Estimated by a model fitted to DFT

## cubic Y2O3 in Ia-3, Nb_Y-V_O complex
ML-predicted HSE06 results
binding energy (positive if they attract) (Nb_Y(+1) + v_O(+1) → Nb_Y–v_O(+2)): 0.12 eV

## bulk 2H-WS2, interstitial Be atom and the Cl_S substitutional defect side by side
surrogate HSE06 results
neutral complex dissociation energy: 0.4 eV

## cubic BN, extra Cu atom between lattice sites and substitutional Ga on the N site side by side
ML-estimated HSE06 results
reaction energy gain for Ga_N(+1) + Cu_i(+1) → Ga_N–Cu_i(+2): 0.54 eV

## monoclinic HfO2, Ta on Hf's site next to Te on O's site
estimated HSE06 results
fixed-charge binding energy (q = +7): -1.08 eV